Predictions of a model fitted to DFT for materials that may not exist (not simulated directly).

ML-r²SCAN run on CaSiB2S6 (space group R-3, #148), at T = 300 K finished: isotopically pure lattice thermal conductivity = 4.4 W/(m K)
ML-r²SCAN run on Co7Al12 (space group P-1, #2), (10-1) face finished: work function = 4.18 eV
ML-r²SCAN run on Ca2Y2TlSi10 (space group P-1, #2) finished: resistivity at 300 K = 49 μΩ cm
ML-r²SCAN run on Zn2GeS4 (space group I-42m, #121), (310) face, from the bulk band edges finished: ionization potential = 6.84 eV